Surrogate-model predictions for real and hypothetical materials (not simulated directly):

glassy B24Te10S66
functional: ML-r2SCAN+rVV10
remark: a learned potential made the glass
density: 2.5 g/cc

glassy (Al2O3)0.408(HfO2)0.408(SiO2)0.183
functional: ML-r2SCAN+rVV10
remark: a learned potential made the glass
density: 5.2 g/cc